amorphous SiO2/HfO2 with a mixed-oxide dipole layer (75% Bi, 25% Ge) by ML-r2SCAN (remark: a learned potential made the glass; this method failed a lab check; the HfO2 is largely crystalline) → threshold voltage shift -0.62 V
Au2Se in Pn-3m by ML-r2SCAN+rVV10 (remark: without LO-TO splitting) → top zone-centre optical mode 277 1/cm
V2Ga4CoSi in P3, Co and V on each other's sites, charge: 0 by ML-r2SCAN → energy cost of swapping two nearby atoms 0.8 eV
Rb2HfI2Br4 in I4/mmm by ML-r2SCAN+U+rVV10 → enthalpy of formation -1.7 eV/atom
Pt impurity in Ti at T = 600 K by ML-r2SCAN → segregation free energy at grain boundaries (ΔF_seg) -0.4 eV
InHfSbO6 in P4_2nm, (100) slab, from the bulk band edges by ML-r2SCAN+U → ionization potential 8.3 eV
Cs4SCl2 in I4_1/amd by ML-r2SCAN+rVV10 (remark: without LO-TO splitting) → top zone-centre optical mode 194 1/cm
NiTiWO6 in Cm by ML-r2SCAN+U → estimated band gap 2.6 eV
Cu2Zn2Bi2B in P6_3/mmc, neutral missing Zn atom, Zn-rich conditions by ML-r2SCAN+rVV10 → formation energy 0.5 eV
NiAl (110) on top of N-terminated Ti3AlN (001) by ML-r2SCAN+rVV10 (remark: this method failed a lab check) → interfacial cleavage energy 2.7 J/m2
AgSbO3/SrHfO3 heterostructure, (001) orientation, at the in-plane lattice constant of SrZr0.75Hf0.25O3 by an ML model of a dielectric-dependent hybrid with spin–orbit coupling (remark: this method failed a lab check) → valence band offset of the first layer with respect to the second layer 1.0 eV
a-Si-Ti-O-N (cation ratio Si:Ti = 96:4, N/(N+O) = 0.14) by ML-r2SCAN (remark: a learned potential made the glass) → estimated band gap (tail states included) 2.7 eV
Cd3Si3Ag8As2Se14 in I-4 by ML-HSE06 → optical permittivity ε_opt 8
ordered BeTe0.4Se0.6 in Fmmm, interstitial Se diffusion, path: the easiest by ML-HSE06 on a learned potential's paths → migration barrier 0.4 eV
a-Si0.49Ta0.23Y0.21La0.07Ox by ML-r2SCAN (remark: a learned potential made the glass) → formation energy -3.2 eV/atom
amorphous Ge16Si54S13Ta17 by ML-r2SCAN (remark: a learned potential made the glass) → DC dielectric constant 17
Cs3AuSb4 in Pmmn by ML-r2SCAN (remark: without LO-TO splitting) → top zone-centre optical mode 181 1/cm
CdV on top of ZrO2, interfacial oxygen 7 nm⁻² by ML-r2SCAN (remark: a learned potential made the glass; this method failed a lab check) → effective work function of the metal on the dielectric 4.2 eV
BeMoN2 in P-4m2, (001) surface by ML-r2SCAN+rVV10 → ionization potential 3.8 eV
Ca2RhPd in P4/mmm, (110) slab by ML-r2SCAN → E_vac − EF 3.1 eV
Fm-3m Rb2Se(110) on I-4 ZnAl2Se4(001), fit 2 by ML-r2SCAN+rVV10 with HSE06 band edges → valence band offset of the film with respect to the substrate 0.5 eV
Al4Zn9Re3Si3Ag4 in I4mm, (101) slab by ML-r2SCAN → E_vac − EF 4.4 eV
Bi4CdO9 in P2/c by ML-HSE06 → optical permittivity ε_opt 5.4
SrSe (100) on a GdTaO4 (001) substrate by ML-r2SCAN+rVV10 with HSE06 band edges (remark: 4f levels left out) → valence band offset of the film with respect to the substrate 3.0 eV